Crystal & Symmetry & Functional & Result \\
\hline
SnCa2O2S2 & C2/m & ML-r²SCANh & electronic part of the relative permittivity (εel) 4.56 \\
PbMgLa2O6 & P21/c & ML-DFT (r2SCAN) & electronic part of the relative permittivity (εel) 4.63 \\
FeBiAs2O8 & I-42m & ML-r²SCAN+U and HSE06 & electronic part of the relative permittivity (εel) 4.40 \\
barium aluminum tantalate & Fm-3m & ML-hybrid DFT (HSE06) & electronic part of the relative permittivity (εel) 4.12 \\
PuAcRb2Te4 & P2/m & ML-r²SCAN+rVV10 and HSE06 & electronic part of the relative permittivity (εel) 5.34 \\
Pt4CoMnNa4O12 & C2/m & ML-HSE06, on the structure from r²SCAN+U & electronic part of the relative permittivity (εel) 4.95 \\
Cu3TaTe4 & P-43m & ML-hybrid DFT (HSE06) & electronic part of the relative permittivity (εel) 8.02 \\
AgBa3SbO6 & R-3c & ML-hybrid DFT (HSE06) & electronic part of the relative permittivity (εel) 3.81 \\
BaNa2Br4 & I4/mmm & ML-DFT (r2SCAN) & optical dielectric constant calculated with r2SCAN 2.89 \\
Bi2PdGe4O12 & P21/c & ML-hybrid DFT (HSE06) & electronic part of the relative permittivity (εel) 3.75 \\
silicon ditelluride & P1 & ML-hybrid DFT (HSE06) & electronic part of the relative permittivity (εel) 7.39 \\
SrBSi5O2N7 & P1 & ML-hybrid DFT (HSE06) & electronic part of the relative permittivity (εel) 3.55 \\
Si3As2S3 & P42/mnm & ML-DFT (r2SCAN) & optical dielectric constant calculated with r2SCAN 5.64 \\
B6Ge4O17 & P21 & ML-DFT (r2SCAN) & optical dielectric constant calculated with r2SCAN 2.65 \\
scandium oxyorthosilicate & C2/c & ML-DFT (r2SCAN) & optical dielectric constant calculated with r2SCAN 3.55 \\
La2CoGaO6 & Pc & ML-hybrid DFT (HSE06) & electronic part of the relative permittivity (εel) 5.11 \\
Er2SiO5 & C2/c & ML-DFT (r2SCAN) & electronic part of the relative permittivity (εel) 3.29 \\
CrScRbO6 & P-31c & ML-hybrid DFT (HSE06) & electronic part of the relative permittivity (εel) 3.95 \\
Ru2HfNd3Ca6O18 & Pc & ML-hybrid DFT (HSE06) & electronic part of the relative permittivity (εel) 5.00 \\
Y2NiCo2O7 & Pnnm & ML-DFT (r2SCAN) & electronic part of the relative permittivity (εel) 7.07 \\
zinc carbonate & C222 & ML-PBE0 & electronic part of the relative permittivity (εel) 2.65 \\
ordered SrIn0.5Ga0.5F5 & I-4m2 & ML-DFT (r2SCAN) & optical dielectric constant calculated with r2SCAN 2.18 \\
ZnPt4S5 & I-4m2 & ML-DFT (r2SCAN) & electronic part of the relative permittivity (εel) 11.2 \\
Na2SiSe3 & P-1 & ML-hybrid DFT (HSE06) & electronic part of the relative permittivity (εel) 4.25 \\